Machine-learning estimates for real and hypothetical materials

Calculations on Rb$_3$CrBi$_2$Te$_6$ in C2/m, no. 12 with ML-r2SCAN shifted to the HSE06 gap + SOC yield a 589 nm refractive index of 3.65.
With ML-r2SCAN shifted to the HSE06 gap, we obtain for NaSc3CdHCO8 in C2/c a 589 nm refractive index of 1.92.
Calculations on LiAgI$_2$ in P3m1, no. 156 with ML-r2SCAN shifted to the HSE06 gap + SOC yield a 589 nm refractive index of 2.05.
Calculations on Cs$_2$AsF$_5$ in Cmcm, no. 63 with ML-r2SCAN shifted to the HSE06 gap yield a 589 nm refractive index of 1.56.
Calculations on C$_{11}$H$_{14}$ClFO$_2$ in P$\bar{1}$, no. 2 with ML-r2SCAN+rVV10 shifted to the HSE06 gap yield a 589 nm refractive index of 1.70.
Calculations on C$_5$H$_7$Br$_2$ClN$_2$O in P2$_1$/c, no. 14 with ML-r2SCAN+rVV10 shifted to the HSE06 gap yield a 589 nm refractive index of 1.86.
With ML-r2SCAN+rVV10 shifted to the HSE06 gap, we obtain for C$_{13}$H$_{15}$Cl$_3$O$_2$ in P$\bar{1}$, no. 2 a 589 nm refractive index of 1.72.
With ML-r2SCAN+rVV10 shifted to the HSE06 gap, we obtain for Al(NH$_3$)$_2$F$_3$ in P$\bar{6}$, no. 174 a 589 nm refractive index of 1.44.
With ML-r2SCAN+rVV10 shifted to the HSE06 gap, we obtain for HgH$_{12}$C$_{20}$S$_8$I$_2$N$_4$ in P1, no. 1 a 589 nm refractive index of 2.22.
Calculations on BeBi$_2$PtSO$_8$ in P$\bar{1}$, no. 2 with ML-r2SCAN shifted to the HSE06 gap yield a 589 nm refractive index of 2.21.
With ML-r2SCAN+rVV10 shifted to the HSE06 gap, we obtain for CH$_5$SeSBr$_3$ in P2$_1$2$_1$2$_1$, no. 19 a 589 nm refractive index of 2.27.
With ML-r2SCAN+U+rVV10 shifted to the HSE06 gap, we obtain for KTl2RuCl5 in Immm, no. 71 a 589 nm refractive index of 2.12.
Calculations on P2N7H12Cl in P-1 with ML-r2SCAN+rVV10 shifted to the HSE06 gap yield a 589 nm refractive index of 1.65.
Calculations on BaLaCuS$_3$ in Pnma, no. 62 with ML-r2SCAN+rVV10 shifted to the HSE06 gap yield a 589 nm refractive index of 2.65.
With ML-r2SCAN+rVV10 shifted to the HSE06 gap, we obtain for Sc$_2$GeI$_2$ in R$\bar{3}$m, no. 166 a 589 nm refractive index of 2.88.
Calculations on Ca2ZnSnO5 in R3 with ML-r2SCAN shifted to the HSE06 gap yield a 589 nm refractive index of 1.91.
Calculations on Li$_8$Sb$_2$Te in Immm, no. 71 with ML-r2SCAN shifted to the HSE06 gap yield a 589 nm refractive index of 3.12.
With ML-r2SCAN+rVV10 shifted to the HSE06 gap, we obtain for Bi$_4$Se$_3$S$_3$ in R3m, no. 160 a 589 nm refractive index of 4.96.
Calculations on Ti2GeO6 in P-1 with ML-r2SCAN shifted to the HSE06 gap yield a 589 nm refractive index of 2.06.
Calculations on GdNd$_{15}$O$_{24}$ in C2, no. 5 with ML-r2SCAN shifted to the HSE06 gap yield a 589 nm refractive index of 1.98.
Calculations on Tl$_2$GdNpS$_4$ in P2/m, no. 10 with ML-r2SCAN+rVV10 shifted to the HSE06 gap yield a 589 nm refractive index of 2.91.
Calculations on C2H8Al2F6LiNO in Cmcm with ML-r2SCAN+rVV10 shifted to the HSE06 gap yield a 589 nm refractive index of 1.46.
Calculations on RbKIn2Cl4 in P2/m, no. 10 with ML-r2SCAN+rVV10 shifted to the HSE06 gap yield a 589 nm refractive index of 1.90.
Calculations on InScTe$_3$ in R3c, no. 161 with ML-r2SCAN+rVV10 shifted to the HSE06 gap yield a 589 nm refractive index of 4.24.
With ML-r2SCAN+U shifted to the HSE06 gap, we obtain for Ca3CoScO6 in R-3c a 589 nm refractive index of 2.05.
With ML-r2SCAN+rVV10 shifted to the HSE06 gap, we obtain for TlHgBrF$_2$ in P2$_1$/m, no. 11 a 589 nm refractive index of 2.15.
With ML-r2SCAN+U shifted to the HSE06 gap, we obtain for Cs2UF6 in P-62m, no. 189 a 589 nm refractive index of 1.57.
With ML-r2SCAN shifted to the HSE06 gap, we obtain for Ba$_2$Y$_2$O$_5$ in P4/mmm, no. 123 a 589 nm refractive index of 1.97.
Calculations on Mn$_2$SeS in P$\bar{3}$m1, no. 164 with ML-r2SCAN+rVV10 shifted to the HSE06 gap yield a 589 nm refractive index of 3.02.
With ML-r2SCAN shifted to the HSE06 gap + SOC, we obtain for Na$_4$Ca$_2$PoSe$_3$ in P1, no. 1 a 589 nm refractive index of 2.43.
With ML-r2SCAN+rVV10 shifted to the HSE06 gap, we obtain for Rb$_2$Sc$_2$NpSe$_6$ in C2/m, no. 12 a 589 nm refractive index of 2.52.
With ML-r2SCAN+rVV10 shifted to the HSE06 gap, we obtain for Y8Ru2BrCl7 in C2/c a 589 nm refractive index of 3.03.